Estimates, from a fitted model

# ML-estimated lattice thermal conductivity [W/mK]; ML-estimated bulk modulus [GPa]; ML-estimated mean atomic volume [Å³]; ML-estimated formation enthalpy [eV/atom]
RhTe3Ge: 2.90, 43, 26.2, -0.29
Ta0.1Nb0.9PtGe: 2.85, 200, 15.83, -0.57
BaAg2Te2: 0.498, 39, 29.7, -0.88
Bi0.79Sb1.21Te3: 1.09, 39, 32.5, -0.13
AlTe: 4.77, 28, 29.4, -0.52
TlGa4Te6: 0.89, 29, 30.9, -0.47
TiSeO: 3.83, 51, 17.16, -2.18
Mg3Ge2TeSe4: 1.29, 43, 23.8, -0.89
AgC2: 9.5, 69, 14.49, 0.57
MnSbRu: 4.00, 120, 18.15, -0.23
SnBi3InTe7: 0.493, 36, 32.8, -0.27
OsGa2.3Al0.7: 3.91, 130, 16.93, -0.33
YbZn2Bi2: 2.15, 46, 27.3, -0.41
RbZnYTe3: 0.98, 22, 34.1, -1.24
TlGa4Te7 (P-3m1): 0.87, 26, 32.0, -0.46
Pr0.9Fe4Sb9.6P2.4 (Im-3): 1.55, 100, 20.6, -0.28
InTmSe3: 1.86, 38, 27.4, -1.35
orthorhombic TmGa2Fe (Cmcm, orthorhombic): 4.61, 100, 17.14, -0.51
CuGeTe2: 4.49, 48, 27.2, -0.13
Ho5In4: 1.99, 62, 26.7, -0.56
HfSnAu: 4.12, 120, 20.1, -0.50
Ta0.4Fe1.6P: 7.3, 210, 11.77, -0.58
Cs2Cd(SnTe3)2: 0.366, 14, 39.5, -0.61
Y0.0192La0.9408Fe4Ge11.94: 2.42, 110, 16.28, -0.21
Lu3Ir2In3: 3.73, 110, 21.4, -0.73
Sn2Sb2Te5: 0.52, 35, 32.0, -0.24
SrPr2Te4: 1.48, 42, 34.7, -1.75
cubic Tm0.24In0.72Te (Fm-3m, cubic): 0.94, 34, 30.9, -0.70
RuSn2Te: 2.37, 90, 23.2, -0.31
Fe0.34Os0.51CoSb: 4.59, 160, 15.98, -0.07